- BiOBr monolayer/PtTe: ML-r2SCAN+rVV10 work per unit area to rigidly separate the interface 0.24 J/m²
- tetragonal Au2CaSb2 (#139): ML-r²SCAN predicted energy band gap 0.00 eV
- orthorhombic indium tantalate (#65), (010)-oriented surface: ML-r²SCAN VBM depth below vacuum 7.27 eV
- rhombohedral Au3HP4Si4 (#160): ML-HSE predicted energy band gap 1.41 eV
- tetragonal CsF4Nb (#85): ML-r2SCAN+U conduction-band effective mass 19.7 m_e
- Sr4Nb2TeO12 (R3m): ML-r²SCAN bulk modulus K 125 GPa
- hexagonal BEuPd (#194), single Eu ↔ Pd site swap, charge: 0: ML-r²SCAN E_f (close antisite pair) 4.01 eV
- tetragonal Ag2F7RbZn2 (#139): ML-r²SCAN conduction-band effective mass 0.49 m_e
- AgMg(110) on TiO2-ended SrTiO3(001) (cubic perovskite structure): ML-r2SCAN+rVV10 (remark: this method failed a lab check) work of separation W_sep 1.35 J/m²
- monoclinic B2CaS4 (#14): ML-r²SCAN predicted energy band gap 3.16 eV
- Sr3Mg4Zn2N6 (Aea2): ML-r2SCANh predicted energy band gap 2.30 eV
- LaNi5 on Si(111), with segregated Sn: ML-r2SCAN with HSE06 band edges (remark: this method failed a lab check) Φ_Bn 0.48 eV